Task: estimate the ML model of the study of a defect (r2SCAN+rVV10, against HSE06's band edges, with one trapped carrier's self-interaction removed) result for interstitial Na in ZnHgTeSe (P2/m) (remark: further charges may be stable).
Answer: defect formation energy at mid-gap under the most favorable growth conditions 0.60 eV